ZrRu2 on InAlAs2(110) was studied in ML-r²SCAN with HSE06 band edges (remark: this method failed a lab check), where its Schottky barrier Φ$_n$ equals 0.39 eV.
YGa6 on α-Ga2O3(0001) was studied in ML-r²SCAN with HSE06 band edges (remark: this method failed a lab check), where its Schottky barrier Φ$_n$ equals 0.53 eV.
Within ML-r²SCAN with HSE06 band edges, VCoSi on GaN(10-10) (remark: this method failed a lab check) is found to have a Schottky barrier Φ$_n$ of 0.82 eV.
Within ML-r²SCAN with HSE06 band edges, CaGe on β-Ga2O3(001) (remark: this method failed a lab check) is found to have a Schottky barrier Φ$_n$ of -0.14 eV.
CoIn3 on O-terminated diamond(001) was studied in ML-r²SCAN with HSE06 band edges (remark: this method failed a lab check), where its Schottky barrier Φ$_n$ equals 3.39 eV.
Within ML-r²SCAN with HSE06 band edges, the TiNi$_2$Ga/AlN(000-1) interface (remark: this method failed a lab check) is found to have a Schottky barrier Φ$_n$ of 2.24 eV.
Within ML-r²SCAN with HSE06 band edges, the Ru/α-Ga$_2$O$_3$(0001) interface (remark: this method failed a lab check) is found to have a Schottky barrier Φ$_n$ of 1.31 eV.
La3Sn7 on β-Ga2O3(010) was studied in ML-r²SCAN with HSE06 band edges (remark: this method failed a lab check), where its Schottky barrier Φ$_n$ equals 0.28 eV.
Within ML-r²SCAN with HSE06 band edges, ErBi on Si(110) (remark: this method failed a lab check; 4f levels left out) is found to have a Schottky barrier Φ$_n$ of 0.54 eV.
Within ML-r²SCAN with HSE06 band edges, the V$_3$B$_2$/O-terminated diamond(111) interface (remark: this method failed a lab check) is found to have a Schottky barrier Φ$_n$ of 3.11 eV.
Within ML-r²SCAN with HSE06 band edges, the Zr$_3$In/AlN(0001) interface (remark: this method failed a lab check) is found to have a Schottky barrier Φ$_n$ of 2.77 eV.
the YIn$_3$/Si(111) interface was studied in ML-r²SCAN with HSE06 band edges (remark: this method failed a lab check), where its Schottky barrier Φ$_n$ equals 0.32 eV.
Within ML-r²SCAN with HSE06 band edges, CoSi on AlGaN2(10-10) (remark: this method failed a lab check) is found to have a Schottky barrier Φ$_n$ of 1.64 eV.
Within ML-r²SCAN with HSE06 band edges, the ZrVSi/GaAs(100) interface (remark: this method failed a lab check) is found to have a Schottky barrier Φ$_n$ of 0.54 eV.
the ScGe/Ga$_2$AsSb(001) interface was studied in ML-r²SCAN with HSE06 band edges (remark: this method failed a lab check), where its Schottky barrier Φ$_n$ equals -0.08 eV.
YAu on AlAs(001) was studied in ML-r²SCAN with HSE06 band edges (remark: this method failed a lab check), where its Schottky barrier Φ$_n$ equals 0.42 eV.